Formula; Space group; Method; Result
Ca2CoNb2O8; C2/c; ML-r²SCAN+U and HSE06; index of refraction 2.0
LaVPdGe2; I-4m2; ML-DFT-r2SCAN; stiffness coefficient c12 70 GPa
Ba3NbMg8; P3m1; ML-DFT-r2SCAN; 650 nm reflectance 62 %
Pd5Ga2As; Fmm2; ML-DFT-r2SCAN; ρλ product along the least favorable axis 24 ×10⁻¹⁶ Ω m²